Estimates, from a fitted model

ML-estimated enthalpy of formation ΔH_f [eV/atom]
In4Se3N2: -0.39
HfO3: -2.87
KSn2Br5: -1.13
La2AlIr9: -0.49
B0.55O0.55Rh: -0.90
EuBi: -1.06
BaH6: -0.25
P2PtCl2O6: -1.64
MgSnPdF10: -2.38
Eu2Fe3BiO9: -2.27
CBrO [Pmmn]: -0.46
yttrium disulfide: -2.00
Cd0.83Mg0.17O: -1.61
LaTlS2: -1.71
SrCaZr2O6: -3.66
F4OSe: -1.44
PrHfCdN3: -1.24
Na2Si3O7: -2.94
Tl10Cu3Pt2Cl24: -0.93
CuSi: -0.04
Li2NaLaCl6: -2.37
Ge1.4Sn1.6O4: -1.69
barium nitride: -0.67
Ca2MgN2: -0.94